| Compound | Symmetry | Method | Result |
|---|---|---|---|
| K9CoMo3O16 (potassium cobalt molybdenum oxide) | P6_3/mmc, #194 | ML-r²SCAN+U and HSE06 | total (electronic + ionic) dielectric constant 8 |
| Li2CuP2O7 (lithium copper pyrophosphate) | C2/c, #15 | ML-DFT-r2SCAN | effective mass of a hole (m*h) 14 m₀ |